Task: estimate the ML-r2SCAN with HSE06 band edges result for Si(110) contacted by Y2Au, with segregated Sc (remark: this method failed a lab check).
Answer: electron barrier 0.32 eV

Q: What does ML-r2SCAN with HSE06 band edges give for ZrAs on CdS(0001) (remark: this method failed a lab check)?
A: The electron barrier is -0.18 eV.

Q: What does ML-r2SCAN with HSE06 band edges give for O-terminated diamond(100) contacted by NbGe2 (remark: this method failed a lab check)?
A: The electron barrier is 3.43 eV.

Task: estimate the ML-r2SCAN with HSE06 band edges result for 4H-SiC(0001) contacted by TiNiGa (remark: this method failed a lab check).
Answer: electron barrier 1.02 eV

Q: What does ML-r2SCAN with HSE06 band edges give for β-Ga2O3(001) contacted by ScPd2Ga (remark: this method failed a lab check)?
A: The electron barrier is 0.04 eV.

Q: What does ML-r2SCAN with HSE06 band edges give for GaN(10-10) contacted by ScCo (remark: this method failed a lab check)?
A: The electron barrier is 0.64 eV.

Task: estimate the ML-r2SCAN with HSE06 band edges result for InAlP2(110) contacted by YIn3 (remark: this method failed a lab check).
Answer: electron barrier 0.97 eV

Q: What does ML-r2SCAN with HSE06 band edges give for WIr3 on H-terminated diamond(111) (remark: this method failed a lab check)?
A: The electron barrier is 4.68 eV.

Task: estimate the ML-r2SCAN with HSE06 band edges result for Si(111) contacted by ScPd2Ga, with segregated Sn (remark: this method failed a lab check).
Answer: electron barrier 0.41 eV

Q: What does ML-r2SCAN with HSE06 band edges give for SiGe(110) contacted by Pd2As (remark: this method failed a lab check)?
A: The electron barrier is 0.77 eV.

Q: What does ML-r2SCAN with HSE06 band edges give for GaAs(110) contacted by Ti4P3 (remark: this method failed a lab check)?
A: The electron barrier is 0.56 eV.

Task: estimate the ML-r2SCAN with HSE06 band edges result for CdS(000-1) contacted by RhGa (remark: this method failed a lab check).
Answer: electron barrier 0.41 eV

Q: What does ML-r2SCAN with HSE06 band edges give for LaZn on Si(001), with segregated Ag (remark: this method failed a lab check)?
A: The electron barrier is 0.18 eV.

Q: What does ML-r2SCAN with HSE06 band edges give for AlAs(001) contacted by VGe2 (remark: this method failed a lab check)?
A: The electron barrier is 0.91 eV.

Task: estimate the ML-r2SCAN with HSE06 band edges result for InGaAs2(001) contacted by Os (remark: this method failed a lab check).
Answer: electron barrier -0.08 eV

Task: estimate the ML-r2SCAN with HSE06 band edges result for Ge(100) contacted by Rh3Se8 (remark: this method failed a lab check).
Answer: electron barrier 0.46 eV